Surrogate-model predictions for possibly hypothetical materials:

[ML-HSEsol] beryllium palladium telluride Be3PdTe4 (space group P42/mmc): low-frequency dielectric constant = 8.9
[ML-r2SCAN+rVV10] amorphous aluminum hafnium yttrium oxynitride (Hf/(Al+Hf+Y) = 0.25, Y/(Al+Hf+Y) = 0.19, N/(N+O) = 0.5) (remark: a learned potential made the glass): formation energy = -2.45 eV/atom
[ML-r2SCAN+U] TbMnFeO4 (space group Fmm2) (remark: 4f levels left out): predicted band-gap energy = 1.30 eV
[ML-r2SCAN+rVV10 with HSE06 band edges] C2/c Ta2O5(100) on P63mc ZnO(10-10): valence band offset (Ta2O5 relative to ZnO) = -0.95 eV
[ML-r2SCAN+rVV10] Rb2NiTe5 (space group I4/mcm), (110) surface, from the bulk band edges: IP = 3.01 eV
[ML-r2SCAN] Y3HfInAlSi4 (space group P1): ω_p = 2.93 eV
[ML-DD-RSH-CAM] Li2SnTe2S (space group Cmc21), Li vacancy (remark: further charges may be stable): (0/−) acceptor level above the valence band = 0.66 eV
[ML-r2SCAN+U] Al(BF4)2 (space group C2/c), (110) surface, from the bulk band edges: IP = 8.77 eV